Estimated by a model fitted to DFT

formula, space group, system, method, remark, result
MgO, Fm-3m, "+2 state of diffusing He interstitials, rock-salt", ML-r2SCAN, -, long-range migration barrier 1.09 eV
monoclinic HfO2, -, extra Cu atom between lattice sites immediately neighbouring Ti on the Hf sublattice, ML-predicted HSE06, -, binding energy for Ti_Hf(-2) + Cu_i(-1) → Ti_Hf–Cu_i(-3) -0.08 eV
Y3Al5O12, Ia-3d, "migration of interstitial palladium, garnet, charge +2", ML-r2SCAN, -, rate-limiting migration barrier 0.94 eV
cubic diamond (C), -, Ni interstitial with Mg at a site normally held by C as its nearest neighbour, ML-predicted HSE06, -, stabilization energy of the pair in Mg_C(-1) + Ni_i(0) → Mg_C–Ni_i(-1) 3.52 eV
α-GaN, -, B_Ga-Ni_i pair, ML-estimated HSE06, shallow levels aren't counted, (+1/0) level measured from the valence band maximum 1.93 eV
wurtzite ZnO, -, 1NN complex of Na on the Zn sublattice with the Se-on-O substitution, estimated HSE06, -, binding energy (attraction positive) for Na_Zn(-1) + Se_O(+1) → Na_Zn–Se_O(0) 0.88 eV
rutile GeO2, -, Y-on-Ge substitution adjacent to As on the O sublattice, surrogate HSE06, shallow levels aren't counted, transition level above valence band (-1/-2) 2.91 eV
InGaZnO4, P2/m, "Ga substituting for Zn paired with Nb at an In site, an ordered alloy", surrogate HSE06, -, binding energy in the neutral charge state -0.56 eV
monoclinic ZrO2, -, Ta on Zr's site next to Ta on Zr's site, ML-HSE06, -, fixed-charge binding energy (q = -1) 0.18 eV
zinc-blende SiGe, F-43m, "Na interstitial adjacent to one Si atom in an interstitial position, an ordered alloy", estimated HSE06, shallow levels aren't counted, ε(+1/0) above the valence band maximum 0.96 eV
4H-SiC, P63mc, complex of a F_i interstitial and a Ni atom at an interstitial site, ML-HSE06, shallow levels aren't counted, ε(+2/+1) above the valence band maximum 0.26 eV
c-Si, -, vacancy on the silicon site next to a cobalt interstitial, estimated HSE06, shallow levels aren't counted, 0/-1 level below the conduction band minimum 0.46 eV